Estimates, from a fitted model

# ML-estimated highest phonon frequency [cm^-1]; ML-estimated point of fusion [K]
Fe2CuReO6, 746 1284
Na2PtN2, 806 1023
Al0.2Si0.8H0.016O1.972, 1263 1532
Cd0.01Zn0.99S, 317 1883
TiIO, 575 1492
KCo(SO4)2, 1228 999
ZnBa2(PO4)2, 1124 1592
NaPt2S5, 385 1094
ZnP (space group #61), 377 1149
KAg3(IrO3)2, 672 1226
Si(SO4)2 (space group #198), 1340 740
Mg2MnV4SO15, 1103 1271
H2W3Br14, 917 505
LiNiC2, 1656 1191
EuWSSe2, 344 1587
KSSiN, 1100 1145